Q: What does ML-r²SCAN and r²SCAN+rVV10 give for ZnCdSe<sub>2</sub> (P-4m2)?
A: The static dielectric constant ε<sub>0</sub> is 9.9.

Task: estimate the ML-r²SCAN+U and HSE06 result for Mo<sub>2</sub>La<sub>5</sub>O<sub>12</sub> (P1).
Answer: static dielectric constant ε<sub>0</sub> 19.0

Task: estimate the ML-r2SCAN meta-GGA result for Hf<sub>7</sub>O<sub>11</sub>N<sub>2</sub> (P1).
Answer: static dielectric constant ε<sub>0</sub> 21.6

Task: estimate the ML-r²SCAN and HSE06 result for BiCuO<sub>4</sub> (P-1).
Answer: static dielectric constant ε<sub>0</sub> 16.3

Q: What does ML-r²SCAN and r²SCAN+rVV10 give for NdKS<sub>2</sub> (R-3m)?
A: The static dielectric constant ε<sub>0</sub> is 11.8.

Q: What does ML-r²SCAN and HSE06 give for MoCsSe<sub>2</sub>S<sub>7</sub> (C2)?
A: The static dielectric constant ε<sub>0</sub> is 7.0.

Q: What does ML-r2SCAN meta-GGA give for SrScGeF (Pna2<sub>1</sub>)?
A: The static dielectric constant ε<sub>0</sub> is 22.5.

Q: What does ML-r2SCAN meta-GGA give for DyYb<sub>7</sub>Cl<sub>12</sub>O<sub>2</sub> (R3m)?
A: The static dielectric constant ε<sub>0</sub> is 10.6.